Machine-learning estimates for possibly hypothetical materials.

When a N substitutional on Se in HgBeSe₂ in Pna2₁ (growth conditions most conducive to defect formation) is calculated with ML-r2SCAN with HSE06 band edges (remark: further charges may be stable), the defect formation energy E^f for a mid-gap Fermi level is 2.7 eV. When a Si substitutional on Al in Al₂BiSb in I4̄2d (growth conditions most conducive to defect formation) is calculated with ML-r2SCAN+rVV10 with HSE06 band edges (remark: further charges may be stable), the defect formation energy E^f for a mid-gap Fermi level is 1.2 eV. When F on O's site in CuInO2 in R-3m (in the growth that favours it most) is calculated with ML-r2SCAN with HSE06 band edges (remark: further charges may be stable), the defect formation energy E^f for a mid-gap Fermi level is 1.2 eV. When C on O's site in ScInO3 in R-3 (in the growth that favours it most) is calculated with ML-r2SCAN with HSE06 band edges (remark: further charges may be stable), the defect formation energy E^f for a mid-gap Fermi level is 4.8 eV. We ran an ML model of the study of a defect (r2SCAN, against HSE06's band edges) on a K interstitial in sillenite Bi₁₂GeO₂₀ (remark: further charges may be stable) and found that its defect formation enthalpy at mid-gap E_F under the growth conditions most favourable to the defect is 2.5 eV. We ran an ML model of the study of a defect (r2SCAN, against HSE06's band edges) on an Ag interstitial in LiMnAs in P4/nmm (remark: further charges may be stable) and found that its defect formation enthalpy at mid-gap E_F under the growth conditions most favourable to the defect is 1.5 eV. We ran ML-r2SCAN with HSE06 band edges on a Ca substitutional on Pt in Na₂PtSe₂ in Cmc2₁ (growth conditions most conducive to defect formation) (remark: further charges may be stable) and found that its defect formation energy E^f for a mid-gap Fermi level is 1.2 eV. We ran ML-r2SCAN+rVV10 with HSE06 band edges on a Ru substitutional on S in HfS₂ in R3̄m (growth conditions most conducive to defect formation) (remark: further charges may be stable) and found that its defect formation energy E^f for a mid-gap Fermi level is 2.8 eV. We ran ML-r2SCAN+rVV10 with HSE06 band edges on the Mg vacancy in MgZn₃S₄ in P4̄m2 (growth conditions most conducive to defect formation) (remark: further charges may be stable) and found that its defect formation energy E^f for a mid-gap Fermi level is 1.4 eV. When a native Cl interstitial in LuOCl in P4/nmm (growth conditions most conducive to defect formation) is calculated with ML-r2SCAN with HSE06 band edges (remark: further charges may be stable), the defect formation energy E^f for a mid-gap Fermi level is 3.1 eV. We ran an ML model of the study of a defect (r2SCAN, against HSE06's band edges) on a P interstitial in BeCN₂ in I4̄m2 (remark: further charges may be stable) and found that its defect formation enthalpy at mid-gap E_F under the growth conditions most favourable to the defect is 7.2 eV. We ran ML-r2SCAN with HSE06 band edges on the O vacancy in K₃NdV₂O₈ in P2₁/m (growth conditions most conducive to defect formation) (remark: further charges may be stable) and found that its defect formation energy E^f for a mid-gap Fermi level is -0.3 eV. We ran ML-r2SCAN with HSE06 band edges on a C substitutional on S in zinc-blende MgS (growth conditions most conducive to defect formation) (remark: further charges may be stable) and found that its defect formation energy E^f for a mid-gap Fermi level is 4.0 eV. We ran ML-r2SCAN+rVV10 with HSE06 band edges on an Al substitutional on Sn in MgIn₂SnP₄ in I4̄2m (growth conditions most conducive to defect formation) (remark: further charges may be stable) and found that its defect formation energy E^f for a mid-gap Fermi level is 0.4 eV. When a H substitutional on O in β-SrAl₂O₄ in P6₃ (growth conditions most conducive to defect formation) is calculated with ML-r2SCAN with HSE06 band edges (remark: further charges may be stable), the defect formation energy E^f for a mid-gap Fermi level is 0.9 eV. When a Mg substitutional on Bi in Y₃Au₃Bi₄ in I4̄3d (growth conditions most conducive to defect formation) is calculated with ML-r2SCAN+rVV10 with HSE06 band edges (remark: further charges may be stable), the defect formation energy E^f for a mid-gap Fermi level is 1.6 eV.